Surrogate-model predictions

| Formula | Space group | System | Functional | Binding energy (positive if they attract) (between neutral defects) [eV] |
|---|---|---|---|---|
| wurtzite gallium(III) nitride | P63mc | tungsten incorporated on the gallium sublattice complexed with oxygen at an interstitial site | estimated hybrid DFT (HSE06) | 2.24 |
| zinc-blende gallium(III) arsenide | - | missing arsenic atom complexed with lithium at an interstitial site | ML-estimated hybrid DFT (HSE06) | 1.51 |